Surrogate-model predictions for real and hypothetical materials.

[ML-r²SCAN+rVV10] Fe4YAs2AlO12 [I212121, #24]: predicted band gap = 0.52 eV
[ML-r²SCAN] Ba2YFe3W3O12 [P-3m1]: predicted band gap = 0.00 eV
[ML-r²SCAN+U] Li2Ga2O7 [C2/c, #15]: predicted band gap = 3.48 eV
[ML-r²SCAN+rVV10] GaSiAsO5 [P21]: predicted band gap = 4.53 eV
[ML-PBEsol] Mn2NSi [Fm-3m, #225]: predicted band gap = 0.00 eV
[ML-r²SCAN] BaV2Te6 [P21/c, #14]: predicted band gap = 0.03 eV
[ML-r²SCAN+rVV10] CaCu2SGeTe4 [P1, #1]: predicted band gap = 0.11 eV
[ML-r²SCAN+U+rVV10] PbScO(BO3) [Pnma, #62]: predicted band gap = 3.58 eV
[ML-r²SCAN+rVV10] AgNi3GaGe3 [R3]: predicted band gap = 0.00 eV
[ML-r²SCAN] Zr9ScAl11Ru6Rh6 [C2, #5]: predicted band gap = 0.00 eV
[ML-r²SCAN+rVV10] Nb3Se7Br2Cl3 [P-3m1]: predicted band gap = 1.16 eV
[ML-r²SCAN] Zr4ZnAl [I422, #97]: predicted band gap = 0.00 eV
[ML-r²SCAN+U] CaAl2TeO6 [C2/c, #15]: predicted band gap = 3.71 eV
[ML-r²SCAN] Co5Ni2 [C2/m, #12]: predicted band gap = 0.00 eV
[ML-r²SCAN] CaPd8Al4 [I4/mmm, #139]: predicted band gap = 0.00 eV
[ML-r²SCAN+U] Cs3Cu5Mg3F24 [Cm, #8]: predicted band gap = 1.27 eV